Machine-learning estimates, not calculations

At the estimated r²SCAN+rVV10 level, monoclinic LaNbO₄(110) with a hexagonal WSe₂(0001) overlayer shows a work of separation per unit area of 0.39 J/m2.